At the ML-r²SCAN+rVV10 with HSE06 band edges level, Li₂O (111) covered by Os (0001) shows an electron barrier of 5.40 eV.
According to ML-r²SCAN+rVV10 with HSE06 band edges, BaO-terminated BaZrO₃ (001) covered by Ag (111) has an electron barrier of 2.46 eV.
At the ML-r²SCAN+rVV10 with HSE06 band edges level, corundum-structured Al₂O₃ (112̄0) covered by CuPd (110) shows an electron barrier of 3.63 eV.
According to ML-r²SCAN+rVV10 with HSE06 band edges, Ir(111) on YPO4(100) (zircon structure) has an electron barrier of 4.24 eV.
According to ML-r²SCAN+rVV10 with HSE06 band edges, Ag(001) on NaCl(110) (rock salt structure) has an electron barrier of 2.62 eV.
According to ML-r²SCAN+rVV10 with HSE06 band edges, CaTiO₃ (100) covered by Cu (001) has an electron barrier of 0.18 eV.
According to ML-r²SCAN+rVV10 with HSE06 band edges, ZnTiO₃ (101̄4) covered by Ir (001) has an electron barrier of 1.84 eV.
At the ML-r²SCAN+rVV10 with HSE06 band edges level, NaCl (001) covered by Tl (0001) shows an electron barrier of 2.48 eV.
At the ML-r²SCAN+rVV10 with HSE06 band edges level, CaF₂ (110) covered by Cr (110) shows an electron barrier of 3.27 eV.
According to ML-r²SCAN+rVV10 with HSE06 band edges, Ta₂O₅ (110) covered by W (110) has an electron barrier of 1.05 eV.
According to ML-r²SCAN+rVV10 with HSE06 band edges, YVO₄ (100) covered by Zn (0001) has an electron barrier of 0.29 eV.
According to ML-r²SCAN+rVV10 with HSE06 band edges, Zr(0001) on Al2O3(0001) (corundum structure) has an electron barrier of 3.86 eV.
According to ML-r²SCAN+rVV10 with HSE06 band edges, Bi₂O₃ (010) covered by V (110) has an electron barrier of 0.94 eV.
According to ML-r²SCAN+rVV10 with HSE06 band edges, Ir(111) on BP(110) (zinc blende structure) has an electron barrier of 1.44 eV.
According to ML-r²SCAN+rVV10 with HSE06 band edges, Ca-terminated CaSnO₃ (010) covered by Au (111) has an electron barrier of 1.62 eV.
At the ML-r²SCAN+rVV10 with HSE06 band edges level, Pd(111) on LaOCl(001) (matlockite structure) shows an electron barrier of 2.24 eV.
According to ML-r²SCAN+rVV10 with HSE06 band edges, LaAlO₃ (101̄4) covered by Ru (0001) has an electron barrier of 1.75 eV.
At the ML-r²SCAN+rVV10 with HSE06 band edges level, BaO (110) covered by Tl (0001) shows an electron barrier of 0.67 eV.
According to ML-r²SCAN+rVV10 with HSE06 band edges, LaAlO₃ (101̄4) covered by Zn (0001) has an electron barrier of 1.28 eV.
At the ML-r²SCAN+rVV10 with HSE06 band edges level, Rh(001) on GaPO4(01−12) (berlinite structure) shows an electron barrier of 2.71 eV.
According to ML-r²SCAN+rVV10 with HSE06 band edges, BeO (101̄0) covered by Ni (001) has an electron barrier of 5.31 eV.
At the ML-r²SCAN+rVV10 with HSE06 band edges level, YTaO₄ (010) covered by Na (110) shows an electron barrier of 0.49 eV.
At the ML-r²SCAN+rVV10 with HSE06 band edges level, W(110) on Cu2O(111) (cuprite structure) shows an electron barrier of 1.02 eV.
According to ML-r²SCAN+rVV10 with HSE06 band edges, Hf-terminated SrHfO₃ (101) covered by Pb (001) has an electron barrier of 2.58 eV.
According to ML-r²SCAN+rVV10 with HSE06 band edges, MgF₂ (100) covered by W (110) has an electron barrier of 2.86 eV.
According to ML-r²SCAN+rVV10 with HSE06 band edges, MgAl₂O₄ (001) covered by Mo (110) has an electron barrier of 2.84 eV.
At the ML-r²SCAN+rVV10 with HSE06 band edges level, MgTiO₃ (0001) covered by Ni (111) shows an electron barrier of 2.14 eV.
At the ML-r²SCAN+rVV10 with HSE06 band edges level, HfGeO₄ (001) covered by Ta (110) shows an electron barrier of 1.85 eV.
At the ML-r²SCAN+rVV10 with HSE06 band edges level, Cu(001) on Ga2O3(100) (β-gallia structure) shows an electron barrier of 0.43 eV.
At the ML-r²SCAN+rVV10 with HSE06 band edges level, Hf(0001) on LiNbO3(11−20) (lithium niobate structure) shows an electron barrier of 0.67 eV.
According to ML-r²SCAN+rVV10 with HSE06 band edges, LiF (001) covered by V (110) has an electron barrier of 5.02 eV.
According to ML-r²SCAN+rVV10 with HSE06 band edges, bixbyite-structured In₂O₃ (110) covered by Zn (0001) has an electron barrier of -0.18 eV.